A fitted model's guesses.

a-S-Ga-Sb-As (18 at.% Ga, 10 at.% Sb and 6 at.% As, balance S) | an ML model of a learned potential | density 3.3 g/cm³
a-Se-Ge-Te (21 at.% Ge and 12 at.% Te, balance Se) | an ML model of a learned potential | density 4.2 g/cm³